Estimated by a model fitted to DFT

anatase TiO<sub>2</sub> (No. 141), In<sub>Ti</sub>–V<sub>Ti</sub>; ML-HSE06 (remark: shallow levels aren't counted); (−/5−) charge transition level above the VBM: 1.97 eV
InP (F-43m), O migration by the interstitial mechanism, zinc-blende, charge -2; surrogate r2SCAN; migration barrier: 1.86 eV